Surrogate-model predictions

wurtzite GaN [P6_3mc], C-for-N substitution neighboring a W-for-Ga substitution (C_N–W_Ga) / surrogate DFT-HSE06 / binding energy E_b (neutral pair from neutral constituents, isolated defects minus complex): 3.16 eV
3C-SiC [F-43m], Se on C's site next to Sr on C's site / surrogate DFT-HSE06 / binding energy E_b ((Se_C–Sr_C)^+3 from Se_C^+2 + Sr_C^+1, isolated defects minus complex): -0.22 eV